# Values estimated by a neural network for known or invented materials (not calculations)

According to ML-HSE06 hybrid DFT, CaYLuHfSe6 (#63) has a predicted band-gap energy of 1.66 eV. At the ML-HSE06 hybrid DFT level, Li2GaRhTi2O8 (#96) shows a predicted band-gap energy of 3.71 eV. At the ML-DD-RSH-CAM with spin-orbit coupling level, MgTi2NiO6 (#15) shows a predicted band-gap energy of 6.05 eV. At the ML-HSE06 hybrid DFT level, CsCd2Se3 (#63) shows a predicted band-gap energy of 0.75 eV.